Estimated by a model fitted to DFT

Within surrogate HSE06, an interstitial N atom directly beside Cl at a site normally held by C in 4H-SiC (remark: shallow levels aren't counted) is found to have a position of the -1/-2 level above the VBM of 3.13 eV.
Within ML-HSE06, the As_Ga-Ti_Ga complex in zinc-blende GaAs is found to have a complex binding energy for total charge +2 of -0.11 eV.
The Br_O substitutional defect and substitutional W on the Hf site side by side in monoclinic HfO2 in P21/c was studied in ML-predicted HSE06, where its binding energy with pair and constituents neutral equals 1.37 eV.
Within ML-predicted r2SCAN, Sr migration by the vacancy mechanism in InP in F-43m (zinc-blende, on In's site, paired with a vacancy of In, charge -4) is found to have a migration enthalpy of 2.01 eV.
One F atom in place of a host O atom directly beside Sb on the Mg sublattice in rock-salt MgO was studied in estimated HSE06 (remark: shallow levels aren't counted), where its 0/-1 charge-state transition energy above the VBM equals 6.27 eV.
Within surrogate HSE06, substitutional N on the O sublattice next to Y in place of one In atom in c-In2O3 (remark: shallow levels aren't counted) is found to have a distance of the 0/-1 level below the conduction band of 0.56 eV.
Se_O with a neighbouring V_O with charge +2 in rhombohedral LiTaO3 was studied in estimated HSE06, where its activation energy for migration equals 2.49 eV.
Within ML-estimated HSE06, a complex of an Al_Zr substitution and a zirconium vacancy in baddeleyite (ZrO2) (remark: shallow levels aren't counted) is found to have a transition level above valence band (0/-1) of 1.21 eV.
Be at a Ga site next to a Hf_Ga substitution in alpha-GaN was studied in ML-estimated HSE06, where its binding energy (Fermi level at the valence band's top) equals 0.19 eV.
A complex of F in place of one N atom and a F atom at an interstitial site in cubic BN was studied in ML-predicted HSE06, where its defect-pair binding energy for F_N(0) + F_i(-1) → F_N–F_i(-1) equals 1.8 eV.
The S_O substitutional defect next to Fe substituting for Al in α-Al2O3 was studied in ML-predicted HSE06 (remark: shallow levels aren't counted), where its +3/+2 level relative to the VBM equals 0.82 eV.
Within estimated HSE06, the Br_O-Cu_i pair in hexagonal La2O3 (remark: shallow levels aren't counted) is found to have a thermodynamic charge transition level (+5/+4) from the valence band of 0.09 eV.